Estimated by a model fitted to DFT

{"compound": "MoP(101̄0) on a WP₂(010) substrate", "method": "surrogate r2SCAN+rVV10", "separation work [J m⁻²]": 1.93}
{"compound": "GaAs(100) on a SrTiN₂(001) substrate", "method": "surrogate r2SCAN+rVV10", "separation work [J m⁻²]": 1.27}